At the ML-r2SCAN meta-GGA level, Al2B2Ti in P4/mbm shows a volume-normalized absorption cross section of a small nanosphere in water (700–1350 nm) of 5.3 μm²/μm³.

According to ML-r2SCAN meta-GGA, Y2ZrO5 in P21/c has a volume of 13 A^3/atom.

According to ML-r2SCAN+rVV10 with HSE06 band edges, P41212 MgAs4(101) on Pmmm KAuO2(010) has a conduction band offset ΔEc (positive if lower in KAuO2) of -0.1 eV.

According to ML-r2SCAN+rVV10, Ag3K3S8Ta2 in C2 has a bandgap calculated with spin–orbit coupling (SOC) of 2.3 eV.

According to ML-r2SCAN with HSE06 band edges, the ZnO (0001)/VNi2 interface (remark: this method failed a lab check) has a Schottky barrier Φp of 3.2 eV.

At the ML-r2SCAN meta-GGA level, La3NSe3 in Pnma (T = 300 K) shows a phonon frequency below which 90% of the heat is carried of 133 cm^-1.

At the ML-r2SCAN meta-GGA level, LiCaMoO4Cl in P21/m (at 300 K) shows a heat-capacity-weighted anharmonic linewidth-to-frequency ratio in percent of 5.7.

At the ML-r2SCAN meta-GGA level, As4Nb3Ti in Amm2 shows a volumetric mass density of 7.4 g/cm3.

According to ML-r2SCAN meta-GGA, Hf3ZrTi4Nb3Zn4Fe3 in P4mm has a volumetric mass density of 8.6 g/cm3.

According to ML-r2SCAN meta-GGA, Au3Ba3P2 in Cmcm has a vibrational Helmholtz free energy at 200 K of -21 meV/atom.

According to ML-r2SCAN meta-GGA, HNbS2 in R3m has an electronic band gap at the r2SCAN level without SOC of 1.8 eV.

At the ML-r2SCAN meta-GGA level, the neutral W vacancy (V_W) in Co3W in P63/mmc (W-rich) shows a variation of the total magnetic moment of 2.3 μ_B.

At the ML-r2SCAN+U level, CCo4Cu3O12 in P1 shows a frequency of the highest polar LO mode of 1179 cm^-1.

According to ML-r2SCAN meta-GGA, AgAuBaGe2Sb in I4/mmm has a Pugh's ratio B/G of 2.6.

At the ML-r2SCAN shifted to the HSE06 gap level, CoNi2Rb2Se4 in Fmmm shows an optical anisotropy Δn (589 nm) of 0.6.

According to ML-r2SCAN meta-GGA, N7P3Pu2 in P21212 has a magnetization M of 0.75 μ_B/atom.